Compound & Method & Remark & Dielectric constant κ (static) \\
\hline
amorphous 71HfO$_{2}$–29WO$_{3}$ (mol%) & ML-r2SCAN & a learned potential made the glass & 16 \\